# Output of a DFT surrogate for possibly hypothetical materials (not simulated directly)

According to ML-r²SCAN with HSE06 band edges, a Zr antisite on the Sr site (Zr$_\text{Sr}$) in SrZr$_{4}$(AsO$_{4}$)$_{6}$ (R$\bar{3}$) (remark: further charges may be stable) has a donor level (1+/0) above E$_{v}$ of 3.86 eV.
At the ML-r2SCAN level, FePd14Au (P-6m2) shows a Drude plasma energy ħΩ_p of 4.98 eV.
According to ML-r2SCAN, ZnAgSn$_{4}$O$_{8}$ (Pmmm) has a bulk modulus K of 132 GPa.
At the ML-r2SCAN level, Mg$_{4}$Ge$_{6}$AsP$_{3}$O$_{4}$ (P2/m) shows a bulk modulus K of 76 GPa.
At the ML-r2SCAN level, the CuZrSi$_{2}$O$_{7}$ (101) surface (C2) (from the bulk band edges) shows a valence band maximum below the vacuum level of 7.10 eV.
According to ML-r2SCAN, a crystalline HfYC$_{2}$ gate on a-SiO$_{2}$ (remark: a learned potential made the glass; this method failed a lab check) has an effective metal work function of 3.47 eV.
According to ML-r²SCAN+rVV10, a Cu$_{3}$Ge (100)/MgGeAs$_{2}$ (100) junction, lattice match 3 (remark: this method failed a lab check) has an interfacial work of separation of 1.33 J/m2.
According to ML-r2SCAN, BaCu$_{2}$S$_{2}$ (P2$_{1}$/c) (absolute temperature 300 K) has a monoisotopic lattice thermal conductivity of 1.01 W m⁻¹ K⁻¹.